# Learned estimates of DFT results for known or invented materials (not first-principles results)

Task: estimate the ML-r2SCAN meta-GGA result for a (001) slab of tantalum rhodium germanide TaRhGe (space group Pnma).
Answer: vacuum work function 4.41 eV